Compound	Symmetry	Functional	ε″ (interband, 1.5 eV)
Pd3AuZn4	Pmmm, No. 47	ML-r2SCAN	6.9
Sc2InSbPd	P21/m, No. 11	ML-r²SCAN+rVV10	22.0
LaMnAg	I4mm, No. 107	ML-r2SCAN	25.2
Mo2Ir2PtOs5	Imm2	ML-r2SCAN	44.7
Mn3W2Co	P4/mmm	ML-r2SCAN	36.6
Sr3Ir4Pb13	Pm-3n, No. 223	ML-r2SCAN	29.1
Hf2ZrIr3	Amm2, No. 38	ML-r2SCAN	27.1
YZr2Si5IrC	Cm, No. 8	ML-r2SCAN	23.5